Estimates, from a fitted model

For each compound: ML-estimated band gap [eV]; ML-estimated bulk modulus [GPa]; ML-estimated indentation hardness [gigapascals]
CuSbPbS₀.₇₈Se₂.₂₂: 0.95 34 1.13
Zn₃Mn₂B₄Sb₂O₁₄: 3.33 80 5.1
Cd₀.₉₇Cu₀.₀₃S (P6₃mc, no. 186): 2.34 60 1.31
IrGa₂Sr₈O₁₄: 1.15 110 7.7
K4Y2MoF14: 3.25 46 2.42
O₂NiP₃ (P4̄m2, no. 115): 0.79 80 8.2
P63mc Na6CoO4: 2.06 55 2.81
InSe₀.₇₅O₀.₂₅F: 1.97 55 2.59